Compound	Method	Remark	Work of separation [J/m²]
cadmium fluoride (110) [Fm$\bar{3}$m] on bismuth telluride (0001) [R$\bar{3}$m], lattice match 2	ML-r²SCAN+rVV10	this method failed a lab check	0.4
I41md TaP(001) on Pnma MoO3(100)	ML-r²SCAN+rVV10	this method failed a lab check	3.7
C2/m CuAl(001) on Ia-3 Lu2O3(110)	ML-r²SCAN+rVV10	this method failed a lab check	1.7
Fm-3m TbN(100) on R-3c IrF3(01-12)	ML-r²SCAN+rVV10	this method failed a lab check	1.6
sodium chloride (110) [Fm$\bar{3}$m] on antimony trisulfide (100) [Pnma], lattice match 2	ML-r²SCAN+rVV10	this method failed a lab check	0.2
Fm-3m YSe(100) on Pmn21 Ag3PS4(100)	ML-r²SCAN+rVV10	this method failed a lab check	1.2
titanium nitride (100) [Fm$\bar{3}$m] on TiRu (110) [Pm$\bar{3}$m], lattice match 3	ML-r²SCAN+rVV10	this method failed a lab check	2.9
LaRh (010) [Cmcm] on zirconium silicate (110) [I4$_{1}$/amd]	ML-r²SCAN+rVV10	this method failed a lab check	1.0
P63/mmc MoS2(0001) on P63/mmc MnTe(0001)	ML-r²SCAN+rVV10	this method failed a lab check	0.2
HoHg (110) [Pm$\bar{3}$m] on nickel diantimonide (010) [Pnnm]	ML-r²SCAN+rVV10	this method failed a lab check	1.9
Fm-3m BaO(100) on P42/mnm GeO2(100), fit 2	ML-r²SCAN+rVV10	this method failed a lab check	0.5
boron (10$\bar{1}$1) [R$\bar{3}$m] on CaPdF$_{6}$ (01$\bar{1}$2) [R$\bar{3}$]	ML-r²SCAN+rVV10	this method failed a lab check	4.8